Values estimated by a neural network (not first-principles results).

Calculations on MoIr on Cd2SeTe(110) with ML-r2SCAN with HSE06 band edges (remark: this method failed a lab check) yield an Ec − EF at the interface of -0.3 eV.

With ML-r2SCAN with HSE06 band edges, we obtain for ZrCr2 on diamond(111) (remark: this method failed a lab check) an Ec − EF at the interface of 3.8 eV.

With ML-r2SCAN with HSE06 band edges, we obtain for TiB2/β-Ga2O3(001) (remark: this method failed a lab check) an Ec − EF at the interface of 0.1 eV.

Calculations on NbS/GaN(000-1) with ML-r2SCAN with HSE06 band edges (remark: this method failed a lab check) yield an Ec − EF at the interface of 1.0 eV.

With ML-r2SCAN with HSE06 band edges, we obtain for V2Ga5/AlGaN2(10-10) (remark: this method failed a lab check) an Ec − EF at the interface of 1.7 eV.

Calculations on YNi3/Ga2AsP(110) with ML-r2SCAN with HSE06 band edges (remark: this method failed a lab check) yield an Ec − EF at the interface of 0.9 eV.

With ML-r2SCAN with HSE06 band edges, we obtain for CaAu5/6H-SiC(0001) (remark: this method failed a lab check) an Ec − EF at the interface of 1.3 eV.

Calculations on NiSi/c-BN(110) with ML-r2SCAN with HSE06 band edges (remark: this method failed a lab check) yield an Ec − EF at the interface of 2.8 eV.

With ML-r2SCAN with HSE06 band edges, we obtain for ErAs/InAlAs2(001) (remark: this method failed a lab check; 4f levels left out) an Ec − EF at the interface of 0.8 eV.

With ML-r2SCAN with HSE06 band edges, we obtain for Ti3AlC2/GaAs(110) (remark: this method failed a lab check) an Ec − EF at the interface of 0.4 eV.

With ML-r2SCAN with HSE06 band edges, we obtain for MgY/AlN(000-1) (remark: this method failed a lab check) an Ec − EF at the interface of 1.8 eV.

Calculations on NiZn on 3C-SiC(001) with ML-r2SCAN with HSE06 band edges (remark: this method failed a lab check) yield an Ec − EF at the interface of 0.6 eV.

Calculations on V3B2/GaAs(100) with ML-r2SCAN with HSE06 band edges (remark: this method failed a lab check) yield an Ec − EF at the interface of 0.6 eV.

Calculations on RuO2/c-BN(001) with ML-r2SCAN with HSE06 band edges (remark: this method failed a lab check) yield an Ec − EF at the interface of 4.3 eV.

With ML-r2SCAN with HSE06 band edges, we obtain for NiAl/α-Ga2O3(0001) (remark: this method failed a lab check) an Ec − EF at the interface of 0.1 eV.

With ML-r2SCAN with HSE06 band edges, we obtain for Ta2C/Si(100), with Zn segregation (remark: this method failed a lab check) an Ec − EF at the interface of 0.4 eV.

Calculations on Ti3Ga/GaP(100) with ML-r2SCAN with HSE06 band edges (remark: this method failed a lab check) yield an Ec − EF at the interface of 1.0 eV.

With ML-r2SCAN with HSE06 band edges, we obtain for HfRh/β-Ga2O3(100) (remark: this method failed a lab check) an Ec − EF at the interface of 0.1 eV.

Calculations on GdSi2/SiGe(100) with ML-r2SCAN with HSE06 band edges (remark: this method failed a lab check; 4f levels left out) yield an Ec − EF at the interface of 0.6 eV.

With ML-r2SCAN with HSE06 band edges, we obtain for ZrVSi on O-terminated diamond(001) (remark: this method failed a lab check) an Ec − EF at the interface of 3.4 eV.

With ML-r2SCAN with HSE06 band edges, we obtain for V3Pt/3C-SiC(110) (remark: this method failed a lab check) an Ec − EF at the interface of 0.4 eV.

With ML-r2SCAN with HSE06 band edges, we obtain for TaPt2/InAlP2(001) (remark: this method failed a lab check) an Ec − EF at the interface of 1.1 eV.

With ML-r2SCAN with HSE06 band edges, we obtain for CoIn2 on diamond(111) (remark: this method failed a lab check) an Ec − EF at the interface of 4.0 eV.

With ML-r2SCAN with HSE06 band edges, we obtain for Li on AlN(0001) (remark: this method failed a lab check) an Ec − EF at the interface of 1.9 eV.

With ML-r2SCAN with HSE06 band edges, we obtain for Be4B/c-BN(001) (remark: this method failed a lab check) an Ec − EF at the interface of 2.8 eV.

Calculations on Au3In/Ge(111) with ML-r2SCAN with HSE06 band edges (remark: this method failed a lab check) yield an Ec − EF at the interface of 0.7 eV.

With ML-r2SCAN with HSE06 band edges, we obtain for BeAu on β-Ga2O3(100) (remark: this method failed a lab check) an Ec − EF at the interface of 0.1 eV.

Calculations on MgCu2/AlN(000-1) with ML-r2SCAN with HSE06 band edges (remark: this method failed a lab check) yield an Ec − EF at the interface of 2.4 eV.

Calculations on PtIn2 on SiGe(110) with ML-r2SCAN with HSE06 band edges (remark: this method failed a lab check) yield an Ec − EF at the interface of 0.8 eV.

With ML-r2SCAN with HSE06 band edges, we obtain for Zr2Ni/AlGaN2(000-1) (remark: this method failed a lab check) an Ec − EF at the interface of 1.4 eV.

With ML-r2SCAN with HSE06 band edges, we obtain for Er3Si5/4H-SiC(000-1) (remark: this method failed a lab check; 4f levels left out) an Ec − EF at the interface of 2.0 eV.

With ML-r2SCAN with HSE06 band edges, we obtain for PtTe on GaN(10-10) (remark: this method failed a lab check) an Ec − EF at the interface of 1.4 eV.